ML estimates for real and hypothetical materials (not first-principles results).

ML-DFT-r2SCAN gives GeCuNiAl (F-43m, cubic) an interband contribution to ε<sub>2</sub> at 3 eV of 14.
ML-DFT-r2SCAN gives Hf<sub>9</sub>Al<sub>3</sub>Pd<sub>2</sub>N (Cmcm, orthorhombic) an interband contribution to ε<sub>2</sub> at 3 eV of 14.
ML-DFT-r2SCAN gives YAgGa<sub>2</sub>Al (I-4m2, tetragonal) an interband contribution to ε<sub>2</sub> at 3 eV of 17.
ML-DFT-r2SCAN gives IrAs (P6<sub>3</sub>/mmc, hexagonal) an interband contribution to ε<sub>2</sub> at 3 eV of 11.
ML-DFT-r2SCAN predicts that La<sub>2</sub>Cu<sub>7</sub> (R-3m, rhombohedral) has an interband contribution to ε<sub>2</sub> at 3 eV of 11.
ML-r2SCAN+rVV10 predicts that Sc<sub>3</sub>Hg<sub>2</sub>N<sub>2</sub> (R-3m, rhombohedral) has an interband contribution to ε<sub>2</sub> at 3 eV of 9.
ML-DFT-r2SCAN gives Sr2Pd3AuSc4 (P-4m2) an interband contribution to ε<sub>2</sub> at 3 eV of 5.9.
ML-DFT-r2SCAN predicts that Ca<sub>5</sub>In<sub>9</sub>Ga<sub>3</sub>Co<sub>3</sub>Ag<sub>2</sub> (Im-3m, cubic) has an interband contribution to ε<sub>2</sub> at 3 eV of 14.
ML-DFT-r2SCAN predicts that Sc4Rh2PdZn (R-3m) has an interband contribution to ε<sub>2</sub> at 3 eV of 8.
ML-r2SCAN+rVV10 gives Ag<sub>2</sub>SbTe<sub>3</sub> (Immm, orthorhombic) an interband contribution to ε<sub>2</sub> at 3 eV of 15.
ML-DFT-r2SCAN predicts that Ca<sub>2</sub>YIr<sub>9</sub> (R-3m, rhombohedral) has an interband contribution to ε<sub>2</sub> at 3 eV of 15.
ML-DFT-r2SCAN gives CeCa2Si2 (P4/mmm) an interband contribution to ε<sub>2</sub> at 3 eV of 11.
ML-DFT-r2SCAN gives YHfIr<sub>2</sub>Zn (I-4m2, tetragonal) an interband contribution to ε<sub>2</sub> at 3 eV of 16.
ML-DFT-r2SCAN gives La<sub>2</sub>Pd<sub>4</sub>InSb<sub>3</sub> (P-4m2, tetragonal) an interband contribution to ε<sub>2</sub> at 3 eV of 10.
ML-DFT-r2SCAN predicts that Sc<sub>4</sub>FeRhCu<sub>2</sub> (R-3m, rhombohedral) has an interband contribution to ε<sub>2</sub> at 3 eV of 9.
ML-DFT-r2SCAN gives TiRh3Al2 (Cmme) an interband contribution to ε<sub>2</sub> at 3 eV of 18.